{"formula": "copper indium protactinium sulfide Cu₂InPaS₆", "sg": "P2₁/c", "xc": "ML-DFT-r2SCAN", "formation energy [eV per atom]": -0.89}